Approximate values from a learned model (not first-principles results).

With ML-r2SCAN+rVV10, we obtain for a ZrO2(100) (Pca21)/CdAs2O6(10-10) (P-31m) stack (remark: this method failed a lab check) a work of separation of 1.74 J/m². With ML-r2SCAN+rVV10, we obtain for I4/mmm La2BiO2(103) on Fm-3m Au(111) (remark: this method failed a lab check) a work of separation of 1.37 J/m². With ML-r2SCAN+rVV10, we obtain for P42/mnm TiO2(110) on Pnma PtSi(011), fit 4 (remark: this method failed a lab check) a work of separation of 1.20 J/m². With ML-r2SCAN+rVV10, we obtain for a KAs(001) (P212121)/SrF2(110) (Fm-3m) stack (remark: this method failed a lab check) a work of separation of 0.46 J/m². With ML-r2SCAN+rVV10, we obtain for an AlP(110) (F-43m)/ZrSiO4(100) (I41/amd) stack (remark: this method failed a lab check) a work of separation of 1.23 J/m². Calculations on a ThSe(100) (Fm-3m)/La2Zr2O7(110) (Fd-3m) stack with ML-r2SCAN+rVV10 (remark: this method failed a lab check) yield a work of separation of 0.82 J/m². Calculations on a TaNi2(001) (I4/mmm)/In4Se3(010) (Pnnm) stack with ML-r2SCAN+rVV10 (remark: this method failed a lab check) yield a work of separation of 1.73 J/m². With ML-r2SCAN+rVV10, we obtain for a BaAg2(011) (Imma)/SiO2(01-11) (P3221) stack (remark: this method failed a lab check) a work of separation of 1.80 J/m². With ML-r2SCAN+rVV10, we obtain for a ZrSi2(001) (Cmcm)/InP(110) (F-43m) stack (remark: this method failed a lab check) a work of separation of 1.21 J/m². With ML-r2SCAN+rVV10, we obtain for a Cu3Al(100) (Pmmn)/MgCN2(01-12) (R-3m) stack (remark: this method failed a lab check) a work of separation of 0.57 J/m². With ML-r2SCAN+rVV10, we obtain for P4/nmm Ba2OTe(001) on Pc Ag2ZnSiO4(010) (remark: this method failed a lab check) a work of separation of 0.94 J/m². Calculations on a GeTe(100) (Fm-3m)/Sc5Si3(10-11) (P63/mcm) stack with ML-r2SCAN+rVV10 (remark: this method failed a lab check) yield a work of separation of 2.03 J/m². Calculations on a Ru(0001) (P63/mmc)/CuGaS2(101) (I-42d) stack with ML-r2SCAN+rVV10 (remark: this method failed a lab check) yield a work of separation of 2.03 J/m². Calculations on P-4m2 Si3Ge(112) [diamond structure (110)] on R-3m CaCN2(01-12) with ML-r2SCAN+rVV10 (remark: this method failed a lab check) yield a work of separation of 1.08 J/m². Calculations on a NaYS2(10-14) (R-3m)/La2Sn2O7(100) (Fd-3m) stack with ML-r2SCAN+rVV10 (remark: this method failed a lab check) yield a work of separation of 1.38 J/m². With ML-r2SCAN+rVV10, we obtain for P-3m1 PtSe2(0001) on Fm-3m VN(100) (remark: this method failed a lab check) a work of separation of 0.77 J/m². With ML-r2SCAN+rVV10, we obtain for a Tm2O2S(0001) (P-3m1)/MgCN2(01-12) (R-3m) stack (remark: this method failed a lab check) a work of separation of 0.94 J/m². With ML-r2SCAN+rVV10, we obtain for a CaB2O4(001) (Pbcn)/Ba2HfS4(110) (I4/mmm) stack (remark: this method failed a lab check) a work of separation of 0.53 J/m². Calculations on Pm-3m MgAg(100) on P63/mmc Ru(10-10), fit 2 with ML-r2SCAN+rVV10 (remark: this method failed a lab check) yield a work of separation of 3.16 J/m². With ML-r2SCAN+rVV10, we obtain for a ScSi(010) (Cmcm)/NaMgF3(010) (Pnma) stack (remark: this method failed a lab check) a work of separation of 0.93 J/m². Calculations on R-3 CaSnF6(01-12) on Fm-3m Pt(111), fit 2 with ML-r2SCAN+rVV10 (remark: this method failed a lab check) yield a work of separation of 0.61 J/m². Calculations on a LuRh2(110) (Fd-3m)/KCl(100) (Fm-3m) stack with ML-r2SCAN+rVV10 (remark: this method failed a lab check) yield a work of separation of 0.72 J/m². With ML-r2SCAN+rVV10, we obtain for a Mo3B2(201) (P4/mbm)/Mg2Sn(110) (Fm-3m) stack, fit 2 (remark: this method failed a lab check) a work of separation of 2.24 J/m². With ML-r2SCAN+rVV10, we obtain for a SiC(110) (F-43m)/Ge(100) (Fd-3m) stack, fit 3 (remark: this method failed a lab check) a work of separation of 2.22 J/m². Calculations on a Co(100) (Fm-3m)/AlInP2(100) (P-4m2) [zincblende (110)] stack with ML-r2SCAN+rVV10 (remark: this method failed a lab check) yield a work of separation of 2.51 J/m². Calculations on C2/m NbAs2(20-1) on Pnma InSbS3(001) with ML-r2SCAN+rVV10 (remark: this method failed a lab check) yield a work of separation of 0.47 J/m². With ML-r2SCAN+rVV10, we obtain for a TiH2(101) (I4/mmm)/LaOF(101) (P4/nmm) stack (remark: this method failed a lab check) a work of separation of 0.91 J/m². With ML-r2SCAN+rVV10, we obtain for a Ca2GeO4(100) (Pnma)/CaSO4(100) (Cmcm) stack (remark: this method failed a lab check) a work of separation of 0.78 J/m². With ML-r2SCAN+rVV10, we obtain for P63/mmc MnTe(10-10) on I4/mcm SrS2(100) (remark: this method failed a lab check) a work of separation of 0.67 J/m². With ML-r2SCAN+rVV10, we obtain for Fm-3m Ni(100) on P63/mmc MoS2(0001) (remark: this method failed a lab check) a work of separation of 1.65 J/m². Calculations on a Pt(100) (Fm-3m)/La(111) (Fm-3m) stack with ML-r2SCAN+rVV10 (remark: this method failed a lab check) yield a work of separation of 4.89 J/m². Calculations on a MgTe2(110) (Pa-3)/YAlO3(001) (Pnma) stack with ML-r2SCAN+rVV10 (remark: this method failed a lab check) yield a work of separation of 1.10 J/m².